Estimated by a model fitted to DFT

Ni3Sn4 (20-1) covered by Mo3Si (110)
functional: ML-estimated r2SCAN+rVV10
work of separation: 3.66 J/m²

TiAl(101) on WSi2(101) (molybdenum disilicide structure)
functional: ML-estimated r2SCAN+rVV10
remark: this method has passed no lab check, and failed one on pairs that react
work of separation: 3.45 J/m²

Cu (111) covered by PrMg (111)
functional: ML-estimated r2SCAN+rVV10
work of separation: 2.25 J/m²

IrO2 (110) covered by Nb5B6 (010)
functional: ML-estimated r2SCAN+rVV10
work of separation: 5.18 J/m²

Ge (100) covered by Cu3NbS4 (100)
functional: ML-estimated r2SCAN+rVV10
work of separation: 0.72 J/m²

Cr2AlC (10-10) covered by NiAs (10-10)
functional: ML-estimated r2SCAN+rVV10
work of separation: 1.56 J/m²

C2/m TaSb2(20-1) on P63/mmc Ti(10-11)
functional: ML-estimated r2SCAN+rVV10
work of separation: 2.97 J/m²

P-6m2 MoC(10-10) on P63/mcm Y5Si3(0001)
functional: ML-estimated r2SCAN+rVV10
work of separation: 3.18 J/m²

ZrPtGe (001) covered by Ti8Se3 (001)
functional: ML-estimated r2SCAN+rVV10
work of separation: 3.2 J/m²

F-43m AlSb(111)A on P-421m BaSe3(100)
functional: ML-estimated r2SCAN+rVV10
work of separation: 1.32 J/m²

Ar (100) covered by Nb4O5 (100)
functional: ML-estimated r2SCAN+rVV10
remark: this method failed a lab check: work of separation
work of separation: 0.35 J/m²

Hf2N2S (01-11) covered by Co2Si (100)
functional: ML-estimated r2SCAN+rVV10
remark: this method failed a lab check: work of separation
work of separation: 2.49 J/m²

SrSnO3 (001) covered by ScSe (100)
functional: ML-estimated r2SCAN+rVV10
remark: this method failed a lab check: work of separation
work of separation: 2.44 J/m²

Li3Sb (100) covered by hexagonal La (0001)
functional: ML-estimated r2SCAN+rVV10
remark: this method failed a lab check: work of separation
work of separation: 1.17 J/m²

HfTe3 (001) covered by WSi2 (001)
functional: ML-estimated r2SCAN+rVV10
work of separation: 0.95 J/m²

tetragonal YSi2 (001) covered by SrPd2 (111)
functional: ML-estimated r2SCAN+rVV10
work of separation: 2.37 J/m²

Ta3Al2C (110) covered by LaNi2 (110)
functional: ML-estimated r2SCAN+rVV10
work of separation: 3.83 J/m²

CaCd2Sb2 (01-11) covered by CuAl2 (110)
functional: ML-estimated r2SCAN+rVV10
remark: this method failed a lab check: work of separation
work of separation: 1.06 J/m²

SnS2 (0001) covered by bcc W (100)
functional: ML-estimated r2SCAN+rVV10
remark: this method failed a lab check: work of separation
work of separation: 3.58 J/m²

CoSn2 (100) covered by Nb2GaC (0001)
functional: ML-estimated r2SCAN+rVV10
work of separation: 3.03 J/m²

rhombohedral MoS2 (0001) covered by Nb5Si3 (101)
functional: ML-estimated r2SCAN+rVV10
remark: this method failed a lab check: work of separation
work of separation: 1.29 J/m²

P21/c Pt5Se4(001) on Pbcn AlTaO4(010)
functional: ML-estimated r2SCAN+rVV10
remark: this method failed a lab check: work of separation
work of separation: 0.51 J/m²

SnO2 (100) covered by Ba3P14 (010)
functional: ML-estimated r2SCAN+rVV10
work of separation: 0.88 J/m²

Pd7Se4 (110) covered by Pt2Si (112)
functional: ML-estimated r2SCAN+rVV10
work of separation: 2.54 J/m²

K (110)–Sr2TiO4 (001) (K2NiF4 type) interface
functional: ML-estimated r2SCAN+rVV10
remark: this method failed a lab check: a work of adhesion's change between two substrates
work of separation: 0.31 J/m²

Pd(001) on Ti-ended Ti5Si3(0001) (Mn5Si3 structure)
functional: ML-estimated r2SCAN+rVV10
remark: this method has passed no lab check, and failed one on pairs that react
work of separation: 4.89 J/m²

NdSe2 (100) covered by CoGa3 (001)
functional: ML-estimated r2SCAN+rVV10
remark: this method failed a lab check: work of separation
work of separation: 1.31 J/m²

LiGa (111) covered by cubic TaN (100)
functional: ML-estimated r2SCAN+rVV10
work of separation: 1.57 J/m²

CuAl2 (211) covered by Al (110)
functional: ML-estimated r2SCAN+rVV10
work of separation: 2.01 J/m²

Zn(0001) on BaO(110) (rock salt structure)
functional: ML-estimated r2SCAN+rVV10
remark: this method failed a lab check: a work of adhesion's change between two substrates
work of separation: 1.1 J/m²

hexagonal NbN (10-12) covered by Y5Si3 (10-10)
functional: ML-estimated r2SCAN+rVV10
work of separation: 3.7 J/m²

Ta6S (10-1) covered by NiSi2 (110)
functional: ML-estimated r2SCAN+rVV10
work of separation: 3.13 J/m²